Rough figures, taken from calculations and perturbed at random

When hydrogen in an interstitial position complexed with fluorine on the oxygen site in hafnium oxide (Pca2₁) is calculated with approximate HSE, the transition level above valence band (+2/0) is 4.3 eV.
When Te on Si's site next to interstitial O in diamond cubic Si (Fd-3m) is calculated with approximate HSE, the binding energy (positive if they attract) (between neutral defects) is 0.05 eV.
When phosphorus on the silicon site complexed with boron on the silicon site in 3C-silicon carbide (F4̄3m) is calculated with approximate HSE (remark: at or just beyond a band edge in HSE06), the transition level below conduction band (+1/0) is 2.11 eV.
We ran approximate HSE on interstitial indium diffusion in magnesium oxide (Fm3̄m) (rock-salt, charge state +3) (remark: In r2SCAN a form with the displaced host atom further from the guest, or the host further rearranged, lies up to 0.9 eV below the lowest compact form) and found that its migration barrier (in all three dimensions) is 1.63 eV.